ML-DFT (r2SCAN) gives Ba$_2$RuH$_6$ (No. 225) an average energy of the polar longitudinal-optic modes of 33 meV.